Task: estimate the ML-HSE06 result for ZnGeTeO6 (P42nm).
Answer: predicted band-gap energy 2.7 eV

Q: What does ML-r2SCAN give for CeCoSnH (P4mm, tetragonal)?
A: The formation enthalpy is -0.5 eV per atom.

Q: What does ML-r2SCAN give for ZrVAl (P6_3/mmc, hexagonal)?
A: The formation enthalpy is -0.3 eV per atom.

Task: estimate the ML-r2SCAN+D3 result for melt-quenched amorphous Ga6Sb23Se62Si9 (remark: a learned potential made the glass).
Answer: formation energy E_f -0.3 eV per atom

Q: What does ML-r2SCAN give for crystalline Rh in contact with amorphous Al2O3 (remark: a learned potential made the glass; this method failed a lab check)?
A: The effective metal work function is 5.1 eV.

Task: estimate the ML model of a learned potential result for amorphous Ge45Mg29Al19Ti7 oxynitride with 37% N.
Answer: density ρ 3.6 g/cm^3

Task: estimate the ML-r2SCAN+rVV10 with HSE06 band edges result for ML α-In2Se3 (tetrahedral In down) supported on Os(0001) (remark: this method failed a lab check).
Answer: Φ_Bn 0.1 eV

Task: estimate the ML-r2SCAN+rVV10 with HSE06 band edges result for the Li(Cd) defect in Cu2CdGeTeSe3 (Cm, monoclinic) (remark: further charges may be stable).
Answer: charge-state transition level (0/-) referenced to the VBM 0.0 eV

Q: What does ML-r2SCAN give for Ti3AlAu2 (I4/mmm, tetragonal) (remark: without LO-TO splitting)?
A: The top zone-centre optical mode is 315 cm^-1.

Task: estimate the ML-r2SCAN result for SrPdBiNi2 (I-4m2, tetragonal).
Answer: ω_p 3.7 eV

Q: What does ML-r2SCAN+rVV10 give for ThSe2Br2 (C2/m, monoclinic)?
A: The hole effective mass is 2.1 m0.

Task: estimate the ML-r2SCAN+rVV10 with HSE06 band edges result for a tetragonal Pt2Si(100)/cubic AlSb(100) Schottky contact (remark: this method failed a lab check).
Answer: Φ_Bn 1.1 eV

Task: estimate the ML-r2SCAN+rVV10 with HSE06 band edges result for Fm-3m CoSi2(111) on R3m MoS2(0001) (remark: this method failed a lab check).
Answer: Φ_Bn 0.8 eV

Task: estimate the ML-r2SCAN result for the (1-10) surface of Cu8Zn7Mo12O48 (P1, triclinic).
Answer: E_surf 0.4 J m-2

Q: What does ML-r2SCAN+rVV10 give for MgTl4P4Se (R3m, rhombohedral) (remark: without LO-TO splitting)?
A: The top zone-centre optical mode is 381 cm^-1.

Task: estimate the ML-r2SCAN+rVV10 result for orthorhombic CoAsS(010) on a cubic CsPbF3(100) substrate (remark: this method failed a lab check).
Answer: work of separation (WoS) 0.4 J m-2